To the reader: each result here is what a machine-learned model estimates the named functional would give, not a calculation or measurement. Some random noise has been added.

Note that the ML-predicted r2SCAN segregation energy (energy change on moving the dopant from inside the semiconductor to its most stable interface site) for N at an interstitial site at the SiGe(001) face beneath a layer of amorphous Si0.6Ca0.4O1.16N0.29 (remark: an idealized interface; a learned potential made the glass) is -0.4 eV.
The ML-predicted HSE06 value of the binding energy (energy released when two neutral defects form a neutral pair) for a single Fe interstitial as a nearest neighbour of one P atom in place of a host Si atom in hafnon, HfSiO4 is 0.94 eV.
ML-predicted r2SCAN+rVV10 puts the work of separation (relaxed, with the impurity staying on whichever surface gives the lower energy) for the Mo(110)/YF3(010) (β-YF3 structure) junction incorporating 10.8 atoms of Ti per square nanometre (remark: this method failed a lab check: a work of adhesion's change between two substrates) at 1.5 J/m².
For an interface between PtSn (relaxed from COD 1539840) and Si(110) containing interstitial W (remark: an idealized interface), the segregation energy expected from ML-predicted r2SCAN is about -2.11 eV.
Our ML-predicted r2SCAN estimate of the interfacial work of separation (both surfaces relaxed, impurity retained by the one that binds it more strongly) for an interface holding C impurities at 1.2e15 cm⁻² between Cr(110) and KCl(110) (rock salt structure) (remark: not checked against measurements) is 0.16 J/m2.
ML-predicted HSE06 | the nearest-neighbour configuration of vanadium occupying one Mo site and an added Fe atom on top of the layer in monolayer MoSe2 | binding energy (cost of moving the two defects far apart, all species neutral) | 1.9 eV
The ML-predicted r2SCAN functional places the relaxed separation work for the Cr(110)/Ni2Si(100) (Co2Si structure) interface with N at 1/2 monolayer coverage (remark: not checked against measurements) at 2.1 J/m2.
Density functional theory with ML-predicted r2SCAN puts the relaxed separation work (lower of the values for leaving the impurity on the film or on the substrate) for an overlayer of Ir(111) on Pd2Si(0001) (Fe2P structure) with a sheet density of 4.6e14 B atoms per cm² at the buried interface (remark: not checked against measurements) at 2.82 J/m².
The work of separation (relaxed, with the impurity staying on whichever surface gives the lower energy) that ML-predicted r2SCAN assigns to a layer of CuPd(110) on a substrate of SiO2(111) (α-cristobalite structure) with 1.9 N atoms per square nanometre sandwiched between them (remark: not checked against measurements) is 0.5 J/m².
The total cluster binding energy obtained with ML-predicted HSE06 for the dopant-decorated vacancy BeGaV in silicon (remark: all defects neutral) is 3.09 eV.
This section concerns Ca on the Ge sublattice and O substituting for Si side by side in SiGe (F-43m), whose complex binding energy (sum of the two neutral formation energies minus that of the neutral pair) in ML-predicted HSE06 is 3.7 eV.
Within the ML-predicted HSE06 approximation, the binding energy (separated minus paired, all defects neutral) for the Fe_Ge substitutional defect as a nearest neighbour of a single O interstitial in SiGe, ordered as zinc blende (the real alloy is random) takes the value 0.2 eV.
Question: For the Ir(111)/BaO-ended BaSnO3(001) (cubic perovskite structure) interface after the addition of S at a coverage of 0.44 ML (remark: not checked against measurements), what is the relaxed adhesion energy (work per area to split the interface, minimized over which surface keeps the impurity) in ML-predicted r2SCAN? Answer: about 0.3 J/m2.
ML-predicted HSE06 | the first-neighbour pair formed by an interstitial Ru atom and an extra Nb atom between lattice sites in silicon (remark: all defects neutral) | binding energy | 0.89 eV
In ML-predicted HSE06, the complex binding energy (sum of the two neutral formation energies minus that of the neutral pair) associated with a complex of a single W interstitial and interstitial N at nearest-neighbour separation in SiGe is 1.75 eV.
The short answer is that the ML-predicted r2SCAN bulk-to-interface segregation energy for amorphous Tm0.7Al0.3O0.91N0.39 on SiGe3(001) with the Sn-on-Si substitution at the interface (remark: an idealized interface; a learned potential made the glass) is -0.64 eV.
In ML-predicted r2SCAN, the bulk-to-interface segregation energy associated with Sb on SiGe(110) with an extra Cu atom between lattice sites at the interface (remark: an idealized interface) is -1.3 eV.
